Machine-learning estimates, not calculations

Formula; Symmetry; System; Method; Remark; Result
Hf0.5Zr0.5O2 in hafnia's polar orthorhombic form, with Hf and Zr in alternate (001) planes; -; complex of a Cu_Hf substitution and a hydrogen interstitial; ML-predicted HSE06; shallow levels aren't counted; ε(+1/0) above the valence band maximum 0.68 eV
beta-Ga2O3; C2/m; C_O-Mo_Ga complex; ML-HSE06; shallow levels aren't counted; E(+6/+5) − E_VBM 1.28 eV
tetragonal rutile SnO2; -; P substituting for O paired with Sr replacing a Sn atom; ML-HSE06; -; complex binding energy, P_O(+1) + Sr_Sn(-2) → P_O–Sr_Sn(-1) 1.36 eV
β-Si3N4; P63/m; Na-on-Si substitution immediately neighbouring one Ca atom in place of a host Si atom; surrogate HSE06; -; neutral-state association energy 2.2 eV
rock-salt MgO; -; nearest-neighbor pair of a N interstitial and an Al atom occupying a Mg site; estimated HSE06; -; energy lowering upon pairing, Al_Mg(+1) + N_i(0) → Al_Mg–N_i(+1) 0.24 eV
zinc-blende GaAs; F-43m; nearest-neighbor pair of the gallium vacancy and antimony on the gallium site; ML-estimated HSE06; -; defect-pair binding energy for Sb_Ga(+2) + v_Ga(-3) → Sb_Ga–v_Ga(-1) 1.71 eV
diamond cubic Si; Fd-3m; As substituting for Si paired with substitutional Mg on the Si sublattice; ML-predicted HSE06; -; charge-neutral pair binding energy 1.91 eV
2H-MoS2; P63/mmc; N_i interstitial next to interstitial sodium; ML-estimated HSE06; -; fixed-charge binding energy for N_i(0) + Na_i(+1) → N_i–Na_i(+1) 0.34 eV
polar orthorhombic HfO2; Pca21; As on Hf's site next to C on Hf's site; surrogate HSE06; shallow levels aren't counted; transition level above valence band (+3/+2) 0.69 eV
bixbyite Sc2O3; -; first-neighbour pair formed by Be substituting for Sc and one Ge atom in place of a host Sc atom; estimated HSE06; -; pair binding energy at total charge 0 0.6 eV
α-quartz SiO2; -; Sn on the Si sublattice adjacent to the Si vacancy; ML-HSE06; -; binding energy for Sn_Si(0) + v_Si(-4) → Sn_Si–v_Si(-4) 1.31 eV
monoclinic ZrO2; -; interstitial Al atom in the +1 charge state; estimated HSE06; -; activation energy for migration 2.52 eV
sapphire (Al2O3); -; C in place of one Al atom paired with a Na_Al substitution; estimated HSE06; shallow levels aren't counted; transition level above valence band (0/-1) 1.48 eV
AlN; P63mc; interstitial Te diffusion, wurtzite, charge +2; estimated r2SCAN; -; rate-limiting migration barrier 1.48 eV
4H-SiC; -; +1 state of Sc(Si) diffusing via V(Si); estimated r2SCAN; -; energy barrier for diffusion (excluding formation) 5.48 eV
zinc-blende InP; -; N atom occupying a P site next to a Cr interstitial; surrogate HSE06; shallow levels aren't counted; +2/+1 level, VBM-referenced 0.37 eV
sinoite (Si2N2O); -; missing O atom beside a Sr atom occupying a Si site; ML-HSE06; -; binding energy (positive if they attract) (Fermi level at mid-gap) 2.06 eV
BN; F-43m; migration of interstitial lanthanum, zinc-blende, charge +3; surrogate HSE06; -; energy barrier for diffusion (excluding formation) 3.09 eV
ZnS; -; Al_Zn with a neighbouring V_Zn with charge -1, zinc-blende; estimated HSE06; -; rate-limiting migration barrier 1.64 eV
bixbyite In2O3; -; Ca occupying one In site and the In vacancy on neighbouring sites; ML-estimated HSE06; -; Fermi-level-dependent binding energy at the host's own trapped hole's level 1.15 eV
wurtzite GaN; -; complex of an interstitial Li atom and a single Cl interstitial at nearest-neighbour separation; ML-HSE06; -; charge-conserving binding energy for Cl_i(+1) + Li_i(+1) → Cl_i–Li_i(+2) -0.06 eV
Y3Al5O12; -; interstitially diffusing Co in charge state +2, garnet; ML-r2SCAN; -; activation energy for migration 0.7 eV
hafnon, HfSiO4; -; C_Hf-Zr_Hf pair; ML-predicted HSE06; shallow levels aren't counted; -4/-5 thermodynamic level below the CBM 0.34 eV
YOF; R-3m; Ar interstitial in charge state 0, rhombohedral; ML-HSE06; -; migration barrier 1.24 eV